ML estimates for possibly hypothetical materials (not first-principles results)

ML-r2SCAN with HSE06 band edges run on ZrNi₂Si₂ in contact with 4H-SiC(0001) (remark: this method failed a lab check) finished: electron barrier = 1.40 eV
ML-r2SCAN+rVV10 run on Na₂YUSe₄ in P2/m finished: electron effective mass = 0.46 electron masses
ML-DD-RSH-CAM run on ordered Ga₁.₅Al₀.₅O₃ in P-1, Ti_Al center (remark: further charges may be stable) finished: transition level above valence band (+1/0) = 4.48 eV
ML-r2SCAN meta-GGA run on Na5Ca2MgAl3In3 in R-3 finished: plasma frequency = 2.77 eV